Machine-learning estimates, not calculations

- Ba$_{2}$PCl (10$\bar{1}$4)/TeO$_{2}$ (101) interface: ML-r2SCAN+rVV10 ideal work of separation (W$_{sep}$) 1.49 J m⁻²
- PdCoO$_{2}$ (01$\bar{1}$2)/CuGaS$_{2}$ (110) interface: ML-r2SCAN+rVV10 (remark: this method failed a lab check: work of separation) ideal work of separation (W$_{sep}$) 0.87 J m⁻²
- Pm-3m RbAu(110) on F-43m InP(110): ML-r2SCAN+rVV10 ideal work of separation (W$_{sep}$) 0.72 J m⁻²
- Mo$_{5}$Ge$_{3}$ (110)/Rh$_{2}$O$_{3}$ (001) interface: ML-r2SCAN+rVV10 (remark: this method failed a lab check: work of separation) ideal work of separation (W$_{sep}$) 3.96 J m⁻²
- LuS (100)/Ti$_{3}$AlN (100) interface: ML-r2SCAN+rVV10 ideal work of separation (W$_{sep}$) 1.55 J m⁻²
- MoC (10$\bar{1}$0) covered by Pb (111): ML-r2SCAN+rVV10 (remark: this method has passed no lab check, and failed one on pairs that react) separation work 1.61 J m⁻²
- Co$_{2}$AlSi$_{2}$ (0001)/AlAs (110) interface: ML-r2SCAN+rVV10 (remark: this method failed a lab check: work of separation) ideal work of separation (W$_{sep}$) 1.32 J m⁻²
- RbI (110)/As$_{2}$Te$_{3}$ (001) interface: ML-r2SCAN+rVV10 ideal work of separation (W$_{sep}$) 0.24 J m⁻²
- I-42d CdSiAs2(110) on I-42d AgAlS2(110): ML-r2SCAN+rVV10 ideal work of separation (W$_{sep}$) 0.71 J m⁻²
- NbAu$_{2}$ (10$\bar{1}$0)/MgO$_{2}$H$_{2}$ (0001) interface: ML-r2SCAN+rVV10 (remark: this method failed a lab check: work of separation) ideal work of separation (W$_{sep}$) 0.95 J m⁻²
- ScSb (100)/Ba$_{2}$BiSbO$_{6}$ (10$\bar{1}$4) interface: ML-r2SCAN+rVV10 (remark: this method failed a lab check: work of separation) ideal work of separation (W$_{sep}$) 1.45 J m⁻²
- LaTe (100)/ZrN (100) interface: ML-r2SCAN+rVV10 ideal work of separation (W$_{sep}$) 1.03 J m⁻²
- Cmcm YSi(010) on Pbcn Mo2C(101): ML-r2SCAN+rVV10 ideal work of separation (W$_{sep}$) 2.58 J m⁻²
- TaTe$_{4}$ (110)/Mo$_{3}$Al$_{2}$C (110) interface: ML-r2SCAN+rVV10 ideal work of separation (W$_{sep}$) 1.7 J m⁻²
- WC (11$\bar{2}$0)/InGaZnO$_{4}$ (11$\bar{2}$0) interface: ML-r2SCAN+rVV10 (remark: this method failed a lab check: work of separation) ideal work of separation (W$_{sep}$) 2.54 J m⁻²
- CoAl (100)/Hf (0001) interface: ML-r2SCAN+rVV10 ideal work of separation (W$_{sep}$) 6.46 J m⁻²
- Pmmn Ag3Sn(100) on P63/mmc Ti3AlC2(0001): ML-r2SCAN+rVV10 ideal work of separation (W$_{sep}$) 3.56 J m⁻²
- CaO (100)/AgAlSe$_{2}$ (103) interface: ML-r2SCAN+rVV10 ideal work of separation (W$_{sep}$) 0.57 J m⁻²
- β-gallia-structured Ga$_{2}$O$_{3}$ (010) covered by Ag (001): ML-r2SCAN+rVV10 (remark: this method failed a lab check: a work of adhesion's change between two substrates) separation work 1.33 J m⁻²
- Ir$_{4}$Si$_{5}$ (100)/Ir$_{2}$Si (001) interface: ML-r2SCAN+rVV10 ideal work of separation (W$_{sep}$) 3.48 J m⁻²
- RuAl$_{2}$ (101)/InF$_{3}$ (10$\bar{1}$4) interface: ML-r2SCAN+rVV10 ideal work of separation (W$_{sep}$) 2.2 J m⁻²
- hexagonal CuAlO$_{2}$ (10$\bar{1}$0)/HgCdO$_{2}$ (11$\bar{1}$) interface: ML-r2SCAN+rVV10 ideal work of separation (W$_{sep}$) 0.78 J m⁻²
- ZrRh$_{3}$ (111)/Ta$_{2}$AlC (0001) interface: ML-r2SCAN+rVV10 ideal work of separation (W$_{sep}$) 5.59 J m⁻²
- P63/mmc Ho(10-10) on Pm-3m YbHg(100): ML-r2SCAN+rVV10 ideal work of separation (W$_{sep}$) 2.51 J m⁻²
- AuSn (10$\bar{1}$1)/HfN (100) interface: ML-r2SCAN+rVV10 ideal work of separation (W$_{sep}$) 1.97 J m⁻²
- Sb (0001)/Nd$_{2}$O$_{3}$ (0001) interface: ML-r2SCAN+rVV10 (remark: this method failed a lab check: work of separation) ideal work of separation (W$_{sep}$) 0.34 J m⁻²
- ZnGa$_{2}$O$_{4}$ (111)/InVO$_{4}$ (010) interface: ML-r2SCAN+rVV10 ideal work of separation (W$_{sep}$) 1.18 J m⁻²
- Bi (01$\bar{1}$2)/TbN (100) interface: ML-r2SCAN+rVV10 (remark: this method failed a lab check: work of separation) ideal work of separation (W$_{sep}$) 0.67 J m⁻²
- P4/mmm CuAu(110) on I4/mmm Sm2O2Te(103): ML-r2SCAN+rVV10 (remark: this method failed a lab check: work of separation) ideal work of separation (W$_{sep}$) 1.23 J m⁻²
- NbRh$_{3}$ (110)/Sr$_{2}$GeSe$_{4}$ (100) interface: ML-r2SCAN+rVV10 (remark: this method failed a lab check: work of separation) ideal work of separation (W$_{sep}$) 1.61 J m⁻²
- diamond-structured C (111) covered by Cr (110): ML-r2SCAN+rVV10 (remark: this method failed its lab check) separation work 2.8 J m⁻²
- Nb$_{3}$Sn (110)/VH$_{2}$ (111) interface: ML-r2SCAN+rVV10 ideal work of separation (W$_{sep}$) 3.35 J m⁻²